# A fitted model's guesses for materials that may not exist

Crystal & Symmetry & Method & E_form [eV per atom] \\
\hline
NiOsRh6 & P4/mmm & ML-r2SCAN & 0.02 \\
orthorhombic Ag1 S2 Y4 & Cmcm & ML-r2SCAN & -1.41 \\